# Surrogate-model predictions for possibly hypothetical materials (not calculations)

| Formula | Functional | Remark | n-SBH [eV] |
|---|---|---|---|
| monolayer PtS2 on Cu(111) | ML-r2SCAN+rVV10 with HSE06 band edges | this method failed a lab check | 1.02 |
| PdBi2–1L phosphorene interface | ML-r2SCAN+rVV10 with HSE06 band edges | this method failed a lab check | 0.33 |
| monolayer PbI2 on Au(111) | ML-r2SCAN+rVV10 with HSE06 band edges | this method failed a lab check | 0.28 |
| RhTe2–1L PtTe2 interface | ML-r2SCAN+rVV10 with HSE06 band edges | this method failed a lab check | 0.74 |
| monolayer WSi2N4 on RhTe2 | ML-r2SCAN+rVV10 with HSE06 band edges | this method failed a lab check | 2.03 |
| monolayer SnS on Mo(111) | ML-r2SCAN+rVV10 with HSE06 band edges | this method failed a lab check | 0.75 |
| monolayer WSe2 on VSe2 | ML-r2SCAN+rVV10 with HSE06 band edges | this method failed a lab check | 1.56 |
| monolayer WS2 on HfTe2 | ML-r2SCAN+rVV10 with HSE06 band edges | this method failed a lab check | 1.06 |
| Al(111)–1L MoSi2N4 interface | ML-r2SCAN+rVV10 with HSE06 band edges | this method failed a lab check | 0.24 |
| Ir(110)–1L HfS2 interface | ML-r2SCAN+rVV10 with HSE06 band edges | this method failed a lab check | 0.60 |
| Ag(111)–1L WSe2 interface | ML-r2SCAN+rVV10 with HSE06 band edges | this method failed a lab check | 0.53 |
| monolayer ZrSe2 on Bi(0001) | ML-r2SCAN+rVV10 with HSE06 band edges | this method failed a lab check | 0.20 |